Within ML-r²SCAN, SnIrGeGa in R-3, #148 is found to have a C44 of 41.6 GPa.